1. trigonal Nb₃Hf₁₅Te₂C₁₄ (space group No. 156): ML-r²SCAN plasma frequency 2.5 eV
2. orthorhombic Li₁₆As₄SeS (space group No. 46): ML-r²SCAN (remark: without LO-TO splitting) highest zone-center phonon 475 cm-1
3. fcc Sc, dilute As impurity: ML-r²SCAN heat of solution from its element -2.4 eV
4. orthorhombic MoAlNb₂ (space group No. 71): ML-r²SCAN bulk modulus 179 GPa
5. monoclinic Pd₂SrAsP (112) (space group No. 9): ML-r²SCAN work function 3.9 eV
6. a-Ti₀.₇₇Al₀.₂₃O₁.₈₈₅: ML-r2SCAN with HSE06's shift (remark: a learned potential made the glass; this method failed a lab check) estimated Tauc gap 4.1 eV
7. rhombohedral Ni₃Sc (space group No. 166), Sc–Ni antisite pair, charge: 0: ML-r²SCAN energy to exchange two nearby atoms 2.0 eV
8. rhombohedral Al₄La₃O₁₀ (space group No. 166): ML-r²SCAN shear modulus 108 GPa
9. rhombohedral WSO₆ (space group No. 148): ML-r2SCAN+rVV10 bulk modulus 81 GPa
10. PNTe (space group Pca21), (100) surface: ML-r²SCAN surface energy 0.1 J/m2
11. film of PbTi₃O₇ (100) on rhombohedral MoS₂ (0001): ML-r2SCAN+rVV10 with HSE06 band edges valence offset (film less substrate) -0.2 eV
12. GaN with an a-Hf₀.₆Si₀.₄O₂ overlayer: ML-r2SCAN with hybrid band edges (remark: a learned potential made the glass; this method failed a lab check) electron barrier 2.7 eV
13. a-La₀.₈₆B₀.₁₄O₁.₅: ML-r2SCAN+rVV10 (remark: a learned potential made the glass) Young's modulus 76 GPa
14. LiBeN (space group P21/c), V on Li's site: ML-HSE (remark: further charges may be stable) transition level above valence band (0/-1) 3.6 eV
15. tetragonal ordered ZnTe₀.₂S₀.₈ (space group No. 82), neutral V_Zn defect, Zn-rich: ML-r2SCAN+rVV10 formation energy 3.6 eV
16. monoclinic AlZnCa (space group No. 12), Zn–Ca antisite pair, charge: 0: ML-r²SCAN energy to exchange two nearby atoms 2.0 eV